Machine-learning estimates for real and hypothetical materials:

With ML-r²SCAN, we obtain for the (121) surface of Mn4NiSn2 (space group Pnma) a work function of 4.27 eV.
Calculations on the (01-12) surface of BaAlV2O8 (space group P-3m1) with ML-r²SCAN yield a work function of 6.80 eV.
Calculations on a (111)-oriented IrRh2Fe surface (space group Cmmm) with ML-r²SCAN yield a work function of 4.90 eV.
Calculations on a (310)-oriented Pd5Hf3 surface (space group Cmcm) with ML-r²SCAN yield a work function of 4.08 eV.
Calculations on a (0001)-oriented Sn2In2Sr surface (space group P-3m1) with ML-r²SCAN+rVV10 yield a work function of 4.26 eV.
Calculations on the (151) surface of Ga2RuOS2 (space group Cmme) with ML-r²SCAN+rVV10 yield a work function of 5.09 eV.
Calculations on a (10-12)-oriented AlYGe2 surface (space group P-3m1) with ML-r²SCAN yield a work function of 4.00 eV.
Calculations on a (010)-oriented V2NiTe5 surface (space group Cmcm) with ML-r²SCAN+rVV10 yield a work function of 4.94 eV.
With ML-r²SCAN, we obtain for a (11-23)-oriented SnAg2Sc surface (space group P63/mmc) a work function of 4.07 eV.
Calculations on a (100)-oriented PdCo14 surface (space group P42/mnm) with ML-r²SCAN yield a work function of 4.52 eV.
Calculations on a (001)-oriented Nb6Ti4N7 surface (space group Pbcn) with ML-r²SCAN yield a work function of 3.09 eV.
Calculations on a (100)-oriented In2NiNb5 surface (space group Pnma) with ML-r²SCAN+rVV10 yield a work function of 4.19 eV.
With ML-r²SCAN, we obtain for a (100)-oriented ordered IrIn0.5Al0.5 surface (space group Fm-3m) a work function of 4.33 eV.
Calculations on a (110)-oriented Mg3Ti2 surface (space group P4/m) with ML-r²SCAN+rVV10 yield a work function of 3.70 eV.
With ML-r²SCAN+rVV10, we obtain for a (20-1)-oriented Ni3U8Li4Na3S21 surface (space group C2/m) a work function of 4.34 eV.
With ML-r²SCAN, we obtain for the (011) surface of Sc5SeTe4 (space group Immm) a work function of 3.22 eV.
With ML-r²SCAN, we obtain for the (112) surface of Zr21Se8 (space group P-4m2) a work function of 3.41 eV.
Calculations on a (101)-oriented Al2Ni4Sr3 surface (space group C2/m) with ML-r²SCAN yield a work function of 2.99 eV.
With ML-r²SCAN, we obtain for a (12-32)-oriented Fe7Zn surface (space group R-3m) a work function of 3.99 eV.
With ML-r²SCAN+rVV10, we obtain for the (0001) surface of RbV3Te4 (space group P63/mmc) a work function of 1.70 eV.
With ML-r²SCAN, we obtain for a (21-30)-oriented TiHf2H surface (space group P63/mmc) a work function of 3.66 eV.
Calculations on the (110) surface of Ti4ZrTe5 (space group I4/mmm) with ML-r²SCAN yield a work function of 3.79 eV.
With ML-r²SCAN, we obtain for the (10-17) surface of ScCo4B (space group R-3m) a work function of 4.13 eV.
With ML-r²SCAN, we obtain for a (310)-oriented AlTcHf2 surface (space group Fm-3m) a work function of 3.80 eV.